BiGeS4 (P21/c) (temperature: 300) was studied in ML-r2SCAN+rVV10, where its κ_L (avg., isotopically pure, 300 K, r2SCAN-BTE) equals 0.86 W/m-K.

Within ML-r2SCAN, Sr2YSbO6 (R-3, rhombohedral) (at 300 K) is found to have an isotope-pure lattice thermal conductivity (LTC) of 1.87 W/m-K.

Within ML-r2SCAN+rVV10, CsTbCdS3 (Cmcm, orthorhombic) (at 300 K) is found to have an isotope-pure lattice thermal conductivity (LTC) of 1.73 W/m-K.

Within ML-r2SCAN+U, YWO4 (Pbcn, orthorhombic) (at 300 K) is found to have an isotope-pure lattice thermal conductivity (LTC) of 5.0 W/m-K.

NdLuO3 (R3c) was studied in ML-r2SCAN, where its κ_L (avg., isotopically pure, 300 K, r2SCAN-BTE) equals 6.2 W/m-K.

MnTlCr2O6 (P-31m, trigonal) (at 300 K) was studied in ML-r2SCAN+U, where its isotope-pure lattice thermal conductivity (LTC) equals 8.4 W/m-K.

ordered SnSe0.25S0.75 (P-1, triclinic) was studied in ML-r2SCAN+rVV10, where its κ_L (avg., isotopically pure, 300 K, r2SCAN-BTE) equals 1.79 W/m-K.

Within ML-r2SCAN+rVV10, ordered Cd0.5Zn0.5S0.25Se0.75 (C2, monoclinic) is found to have a κ_L (avg., isotopically pure, 300 K, r2SCAN-BTE) of 6.0 W/m-K.